| compound | space group | functional | resistivity ρ at 300 K [μΩ-cm] |
|---|---|---|---|
| tetragonal YMg8Ag4 intermetallic | #139 | ML-r²SCAN | 14.9 |